# Output of a DFT surrogate for possibly hypothetical materials

ML-r2SCAN gives a PtSi/ZrO2 gate stack (remark: a learned potential made the glass) a work of adhesion Wad for rigid separation of 1.91 J/m2.
ML-r2SCAN predicts that a NiSc/HfO2 gate stack (remark: a learned potential made the glass) has a work of adhesion Wad for rigid separation of 3.50 J/m2.
ML-r2SCAN predicts that a crystalline Nb3W/Al2O3 gate stack, interfacial oxygen 2 nm⁻² (remark: a learned potential made the glass) has a work of adhesion Wad for rigid separation of 2.59 J/m2.
ML-r2SCAN predicts that LaPt on amorphous Al2O3 with 4.5 O/nm² between them (remark: a learned potential made the glass) has a work of adhesion Wad for rigid separation of 2.79 J/m2.